According to ML-r²SCAN, Y6HfTiN8 in C2/m has an electron-phonon resistivity at 300 K of 25 micro-ohm cm.
At the ML-r²SCAN level, CoGa₄Ni₂ in R3̄m, rhombohedral shows an electron-phonon resistivity at 300 K of 9 micro-ohm cm.